A fitted model's guesses for possibly hypothetical materials (not first-principles results)

1. La5CoSi2 [No. 55]: ML-r²SCAN estimated VBM–CBM gap 0.0 eV
2. Sr2Pt2Zn [Immm]: ML-r²SCAN unscreened plasma frequency 4.7 eV
3. film of hcp Er (0001) on hexagonal Mo2GaC (0001), fit 2: ML-r2SCAN+rVV10 (remark: this method failed a lab check) ideal work of separation 3.9 J/m²
4. rhombohedral Sb (01-15)/orthorhombic Sr2Si (001) stack: ML-r2SCAN+rVV10 with HSE06 band edges (remark: this method failed a lab check) n-type Schottky barrier 0.4 eV